{"compound": "P4/mmm TiAlN2(110) [rock salt (100)] on Fm-3m PaN(110)", "method": "ML-r2SCAN+rVV10", "remark": "this method failed a lab check", "work of separation (WoS) [J/m2]": 2.31}